Estimated by a model fitted to DFT

Crystal & Space group & System & Functional & Result \\
\hline
diamond cubic Si & - & C on Si's site next to interstitial Co & surrogate HSE06 & binding energy of the +1 complex -0.11 eV \\
GaSb & - & Al atom occupying a Ga lattice site complexed with the vanadium interstitial & surrogate HSE06 & binding energy (positive if they attract) (Fermi level at mid-gap) 0.12 eV \\
c-In2O3 & - & interstitial Cr next to interstitial Cu & surrogate HSE06 & energy lowering upon pairing, Cr_i(0) + Cu_i(+1) → Cr_i–Cu_i(+1) 0.56 eV \\
4H-SiC & - & nearest-neighbour configuration of an interstitial Li atom and substitutional Ti on the C site & estimated HSE06 & binding energy at E_F = mid-gap 0.68 eV \\
wurtzite GaN & - & C on N's site next to interstitial F & ML-HSE06 & binding energy for C_N(+1) + F_i(+1) → C_N–F_i(+2) 2.68 eV \\
β-Si3N4 & P63/m & Hf on Si's site next to Zr on Si's site & ML-predicted HSE06 & binding energy of the -2 complex 0.43 eV \\
cubic Sc2O3 & Ia-3 & Zr on Sc's site next to interstitial C & estimated HSE06 & fixed-charge binding energy for Zr_Sc(+1) + C_i(-2) → Zr_Sc–C_i(-1) 1.2 eV \\
rutile GeO2 & P42/mnm & first-neighbour pair formed by Si occupying one O site and the Al_Ge substitutional defect & ML-estimated HSE06 & pair binding energy at total charge -1 -0.19 eV \\
HfO2 & Pca21 & substitutional Sn on the Hf site with Ca occupying one Hf site as its nearest neighbour & ML-estimated HSE06 & binding energy (attraction positive) for Ca_Hf(-2) + Sn_Hf(-2) → Ca_Hf–Sn_Hf(-4) -0.39 eV \\
crystalline InGaZnO4, with Ga and Zn ordered in rows & - & La on the In site paired with a Si_In substitution & ML-HSE06 & neutral-state association energy 0.28 eV \\
α-Al2O3 & - & lanthanum substituting for aluminum beside a Be_Al substitution & estimated HSE06 & neutral-state association energy 0.95 eV \\
2H-WSe2 & P63/mmc & first-neighbour pair formed by a single Si atom replacing Se and one Ni atom in an interstitial position & ML-predicted HSE06 & charge-conserving binding energy for Si_Se(-1) + Ni_i(+1) → Si_Se–Ni_i(0) 1.02 eV \\
cubic Y2O3 & - & nearest-neighbour pair of a single N atom replacing O and the Cl_O substitutional defect & ML-estimated HSE06 & reaction energy gain for Cl_O(+1) + N_O(+2) → Cl_O–N_O(+3) 0.02 eV \\
zinc-blende GaAs & - & In_Ga substitutional defect as a nearest neighbour of one Mn atom in place of a host Ga atom & ML-HSE06 & binding energy (attraction positive) for In_Ga(0) + Mn_Ga(0) → In_Ga–Mn_Ga(0) 0.07 eV \\
diamond (C) & - & complex formed by substitutional vanadium and substitutional O & ML-HSE06 hybrid DFT & binding energy ((O_C-vanadium_C)^- from O_C^0 + vanadium_C^-, positive means attraction) 4.68 eV \\
monoclinic ZrO2 & - & Mn at an interstitial site and interstitial Li side by side & estimated HSE06 & binding energy (attraction positive) for Li_i(+1) + Mn_i(+2) → Li_i–Mn_i(+3) -0.21 eV \\